Q: What does ML-r²SCAN with HSE06 band edges give for Mg replacing Sr in Sr2BeMoO6 (Fm-3m, cubic) (at the allowed chemical potentials that minimize its formation energy) (remark: further charges may be stable)?
A: The formation energy with the Fermi level at midgap is 2.16 eV.

Task: estimate the ML-r²SCAN with HSE06 band edges result for an O vacancy in CaLaFeMoO6 (Pc, monoclinic) (at the allowed chemical potentials that minimize its formation energy) (remark: further charges may be stable).
Answer: formation energy with the Fermi level at midgap 1.55 eV

Q: What does ML-r²SCAN with HSE06 band edges give for interstitial O in NiVO4 (Imma, orthorhombic) (at the allowed chemical potentials that minimize its formation energy) (remark: further charges may be stable)?
A: The formation energy with the Fermi level at midgap is 2.39 eV.

Task: estimate the ML-r²SCAN with HSE06 band edges result for O vacancy in Ra2LuTaO6 (Fm-3m) (in the growth that favours it most) (remark: further charges may be stable).
Answer: formation energy with the Fermi level at midgap -0.88 eV

Q: What does an ML model of the study of a defect (r²SCAN+rVV10, against HSE06's band edges) give for O replacing F in Sr2Ag2SeSF2 (Pmma, orthorhombic) (remark: further charges may be stable)?
A: The formation energy of the defect with the Fermi level at mid-gap, under growth conditions that favour it is 0.59 eV.

Q: What does ML-r²SCAN with HSE06 band edges give for F replacing O in Lu3Ga5O12 garnet (at the allowed chemical potentials that minimize its formation energy) (remark: further charges may be stable)?
A: The formation energy with the Fermi level at midgap is -0.11 eV.

Task: estimate the ML-r²SCAN+rVV10 with HSE06 band edges result for Cl replacing Se in Rb2Se2 (P-62m, hexagonal) (at the allowed chemical potentials that minimize its formation energy) (remark: further charges may be stable).
Answer: formation energy with the Fermi level at midgap 0.46 eV

Task: estimate the ML-r²SCAN+rVV10 with HSE06 band edges result for Co replacing Sb in Li2Sb (P-62c, hexagonal) (at the allowed chemical potentials that minimize its formation energy) (remark: further charges may be stable).
Answer: formation energy with the Fermi level at midgap 1.96 eV